ML estimates for real and hypothetical materials (not first-principles results).

Calculations on Cl_O in monoclinic GdPaZr6O16 (C2/c) (at the chemical potential limit most favorable to the defect) with ML-r²SCAN with HSE06 band edges (remark: further charges may be stable) yield a formation energy with Fermi level in mid gap of 0.84 eV.
With an ML model of the study of a defect (r²SCAN, against HSE06's band edges), we obtain for Gd on Ga's site in ZnGa2GeN4 (I-42m) (remark: further charges may be stable) a defect's formation energy in mid-gap, under the growth that favours it of 1.72 eV.
Calculations on Cl_O in columbite-type zinc metavanadate (at the chemical potential limit most favorable to the defect) with ML-r²SCAN with HSE06 band edges (remark: further charges may be stable) yield a formation energy with Fermi level in mid gap of 1.46 eV.
Calculations on interstitial Li in LiPtRhO4 (Imma) (in the growth that favours it most) with ML-r²SCAN with HSE06 band edges (remark: further charges may be stable) yield a formation energy with Fermi level in mid gap of 1.61 eV.
Calculations on Ba_Cs in monoclinic Cs3NiO3 (C2/m) with an ML model of the study of a defect (r²SCAN+rVV10, against HSE06's band edges) (remark: further charges may be stable) yield a defect's formation energy in mid-gap, under the growth that favours it of 0.32 eV.
With ML-r²SCAN with HSE06 band edges, we obtain for Co_Sn in rhombohedral zinc hexafluorostannate (ZnSnF6) (R-3) (at the chemical potential limit most favorable to the defect) (remark: further charges may be stable) a formation energy with Fermi level in mid gap of 0.76 eV.
Calculations on a vanadium-for-Ag substitution in tetragonal silver gallium selenide (AgGaSe2) (I-42d) (at the chemical potential limit most favorable to the defect) with ML-r²SCAN with HSE06 band edges (remark: further charges may be stable) yield a formation energy with Fermi level in mid gap of 1.07 eV.
With an ML model of the study of a defect (r²SCAN, against HSE06's band edges), we obtain for H_i in tetragonal tin dioxide (SnO2) (P4_2/mnm) (remark: further charges may be stable) a defect's formation energy in mid-gap, under the growth that favours it of -0.53 eV.
Calculations on O vacancy in BaSrAl4O8 (P-31m) (in the growth that favours it most) with ML-r²SCAN with HSE06 band edges (remark: further charges may be stable) yield a formation energy with Fermi level in mid gap of 0.25 eV.
Calculations on N_Ge in triclinic Be5Si2Ge3Sb10 (P-1) with an ML model of the study of a defect (r²SCAN+rVV10, against HSE06's band edges) (remark: further charges may be stable) yield a defect's formation energy in mid-gap, under the growth that favours it of 3.70 eV.
With ML-r²SCAN+rVV10 with HSE06 band edges, we obtain for O vacancy in Ba4As4S31O2 (P21/c) (in the growth that favours it most) (remark: further charges may be stable) a formation energy with Fermi level in mid gap of 0.58 eV.
With ML-r²SCAN with HSE06 band edges, we obtain for Li on Sb's site in LiGeSbSe3 (P3m1) (in the growth that favours it most) (remark: further charges may be stable) a formation energy with Fermi level in mid gap of -0.52 eV.